Estimated by a model fitted to DFT

| Formula | Method | Remark | Work of separation [J/m²] |
|---|---|---|---|
| zinc monoantimonide (100) [Pbca]/bismuth oxide (10-1) [P21/c] interface | ML-r2SCAN+rVV10 | - | 0.42 |
| P63/mmc C(0001) on Fm-3m LaBi(100) | ML-r2SCAN+rVV10 | - | 0.25 |
| nickel germanide (111) covered by zinc(0001) | ML-r2SCAN+rVV10 | this method has passed no lab check, and failed one on pairs that react | 1.38 |
| palladium monogermanide (101) [Pnma]/ytterbium(111) [Fm-3m] interface | ML-r2SCAN+rVV10 | - | 2.67 |
| PdCu3(110) [Pm-3m]/magnesium(10-11) [P63/mmc] interface | ML-r2SCAN+rVV10 | - | 2.84 |
| P63/mmc Ti2AlN(0001) on I4/mmm ZrH2(101) | ML-r2SCAN+rVV10 | - | 3.29 |
| potassium(110) [Im-3m]/strontium orthotitanate (001) [I4/mmm] interface | ML-r2SCAN+rVV10 | this method failed a lab check: work of separation | 0.29 |
| Pnma Ni3B(010) on Pnma PdGe(101) | ML-r2SCAN+rVV10 | - | 3.88 |
| YCo5(10-10) [P6/mmm]/titanium nitride (100) [Fm-3m] interface | ML-r2SCAN+rVV10 | - | 2.8 |
| platinum silicide (011) [Pnma]/osmium(10-10) [P63/mmc] interface | ML-r2SCAN+rVV10 | - | 3.78 |
| CaTi2O4(021) [Cmcm]/TaNi2(001) [I4/mmm] interface | ML-r2SCAN+rVV10 | - | 3.17 |
| P21/m MoTe2(001) on I41/amd ThSiO4(110) | ML-r2SCAN+rVV10 | this method failed a lab check: work of separation | 0.31 |
| Fdd2 Y3Ge5(001) on R-3m SmSI(0001) | ML-r2SCAN+rVV10 | this method failed a lab check: work of separation | 0.3 |
| B-ended niobium diboride (0001) covered by rhenium(0001) | ML-r2SCAN+rVV10 | this method has passed no lab check, and failed one on pairs that react | 5.03 |
| calcium oxide (100) [Fm-3m]/lanthanum aluminate (01-12) [R-3c] interface | ML-r2SCAN+rVV10 | - | 0.83 |
| molybdenum dioxide (100) [P42/mnm]/magnesium stannide (110) [Fm-3m] interface | ML-r2SCAN+rVV10 | this method failed a lab check: work of separation | 1.7 |
| BaAu2P4(011) [Fddd]/BaAgP(10-12) [P63/mmc] interface | ML-r2SCAN+rVV10 | - | 1.18 |
| MnGa(001) [P4/mmm]/zinc tin antimonide (100) [I-42d] interface | ML-r2SCAN+rVV10 | this method failed a lab check: work of separation | 2.14 |
| Cmcm SrSn(010) on Fm-3m ScB12(111) | ML-r2SCAN+rVV10 | - | 2.17 |
| LiZn(111) [Fd-3m]/tin(100) [I41/amd] interface | ML-r2SCAN+rVV10 | - | 1.18 |
| Cr5B3(112) [I4/mcm]/Pt2Ge(10-10) [P-62m] interface | ML-r2SCAN+rVV10 | - | 4.43 |
| Fm-3m Rb2TeCl6(110) on Cmcm CaPtO3(110) | ML-r2SCAN+rVV10 | - | 0.72 |
| Fd-3m CoAl2O4(100) on Pbam PbZrO3(001) | ML-r2SCAN+rVV10 | - | 2.21 |
| thorium(110) [Fm-3m]/chromium antimonide (0001) [P63/mmc] interface | ML-r2SCAN+rVV10 | - | 2.56 |
| hafnium pentatelluride (010) [Cmcm]/NaTmS2(0001) [R-3m] interface | ML-r2SCAN+rVV10 | this method failed a lab check: work of separation | 0.38 |
| Pnma TiSi(001) on P63/mmc Re(0001) | ML-r2SCAN+rVV10 | - | 4.25 |
| dihafnium silicide (001) [I4/mcm]/palladium sulfide (001) [P42/m] interface | ML-r2SCAN+rVV10 | this method failed a lab check: work of separation | 4.25 |
| molybdenum(110) [Im-3m]/gallium oxide (01-12) [R-3c] interface | ML-r2SCAN+rVV10 | this method failed a lab check: work of separation | 2.61 |
| V3Sn(100) [Pm-3n]/copper niobium selenide (100) [P-43m] interface | ML-r2SCAN+rVV10 | this method failed a lab check: work of separation | 1.55 |
| PtCoO2(0001) [R-3m]/magnesium aluminate (111) [Fd-3m] interface | ML-r2SCAN+rVV10 | this method failed a lab check: work of separation | 3.65 |
| zinc indium telluride (100) [I-4]/lead fluoride (110) [Fm-3m] interface | ML-r2SCAN+rVV10 | - | 0.23 |
| P42/mnm MoO2(101) on P3121 AlPO4(0001) | ML-r2SCAN+rVV10 | this method failed a lab check: work of separation | 1.7 |